crystal  symmetry  functional  predicted bandgap [eV]
Cd3BeS4  I-42m  ML-r2SCAN  2.15